Machine-learning estimates, not calculations

Calculations on La₂GeI₂(0001) [R3̄m] covered by indium monoselenide (0001) [R3m] with estimated r²SCAN+rVV10 yield a work of separation of 0.17 J/m². Calculations on magnesium orthosilicate (100) [Pnma] covered by ruthenium(101̄1) [P6₃/mmc] with estimated r²SCAN+rVV10 (remark: this method failed a lab check: work of separation) yield a work of separation of 1.2 J/m². With estimated r²SCAN+rVV10, we obtain for MgPd(100) [Pm3̄m] covered by Ta₃Al₂C(100) [P4₁32] a work of separation of 4.36 J/m². Calculations on P-6m2 NbN(10-12) on P4/mmm NbIr(100) with estimated r²SCAN+rVV10 yield a work of separation of 5.16 J/m². Calculations on Pm-3m LuMg(111) on R-3c Ni3C(01-12) with estimated r²SCAN+rVV10 yield a work of separation of 4.48 J/m². With estimated r²SCAN+rVV10, we obtain for boron nitride (110) [F4̄3m] covered by titanium dioxide (112) [I4₁/amd] a work of separation of 0.75 J/m². Calculations on RbYS₂(101̄4) [R3̄m] covered by hafnium(0001) [P6₃/mmc] with estimated r²SCAN+rVV10 (remark: this method failed a lab check: work of separation) yield a work of separation of 1.12 J/m². Calculations on Fm-3m SnTe(110) on Pnma ThS2(100) with estimated r²SCAN+rVV10 yield a work of separation of 0.43 J/m². With estimated r²SCAN+rVV10, we obtain for P-3m1 ZrTe2(0001) on P6/mmm ThNi2(0001) a work of separation of 1.87 J/m². Calculations on lanthanum nitride (100) [Fm3̄m] covered by argon(111) [Fm3̄m] with estimated r²SCAN+rVV10 yield a work of separation of 0.12 J/m². Calculations on molybdenum dioxide (100) [P4₂/mnm] covered by Co₂AlSi₂(0001) [P3̄m1] with estimated r²SCAN+rVV10 yield a work of separation of 1.53 J/m². Calculations on I4/mmm HfH2(101) on P42/mnm MnF2(101) with estimated r²SCAN+rVV10 (remark: this method failed a lab check: work of separation) yield a work of separation of 1.56 J/m². Calculations on platinum(001) on a zirconium carbide (110) substrate with estimated r²SCAN+rVV10 (remark: this method has passed no lab check, and failed one on pairs that react) yield a work of separation of 4.92 J/m². With estimated r²SCAN+rVV10, we obtain for terbium arsenate (100) [I4₁/amd] covered by Nb₄N₅(100) [I4/m] (remark: this method failed a lab check: work of separation) a work of separation of 1.61 J/m². With estimated r²SCAN+rVV10, we obtain for bismuth(011̄2) [R3̄m] covered by iridium(111) [Fm3̄m] a work of separation of 2.68 J/m². With estimated r²SCAN+rVV10, we obtain for C2/m CuAl(10-1) on P6422 TaSi2(0001) a work of separation of 3.11 J/m². Calculations on tin monoxide (001) [P4/nmm] covered by nickel diantimonide (010) [Pnnm] with estimated r²SCAN+rVV10 (remark: this method failed a lab check: work of separation) yield a work of separation of 0.44 J/m². With estimated r²SCAN+rVV10, we obtain for Im-3m Ir3Ge7(100) on Fm-3m VN(100) a work of separation of 1.56 J/m². Calculations on Pd₇Se₂(101̄) [P2₁/c] covered by zirconium disilicide (010) [Cmcm] with estimated r²SCAN+rVV10 yield a work of separation of 3.65 J/m². Calculations on VTc(110) [Pm3̄m] covered by niobium monoxide (100) [Pm3̄m] with estimated r²SCAN+rVV10 yield a work of separation of 4.71 J/m². With estimated r²SCAN+rVV10, we obtain for Fm-3m Ag(111) on Fm-3m YH2(110) a work of separation of 1.55 J/m². With estimated r²SCAN+rVV10, we obtain for Ce(111) on TaB(111) (CrB structure) (remark: this method has passed no lab check, and failed one on pairs that react) a work of separation of 3.6 J/m². Calculations on Fm-3m Ni(111) on I4/mmm TiGa3(112) with estimated r²SCAN+rVV10 yield a work of separation of 3.84 J/m². Calculations on Pnma SnSe(100) on R-3m RbErS2(0001) with estimated r²SCAN+rVV10 yield a work of separation of 0.24 J/m².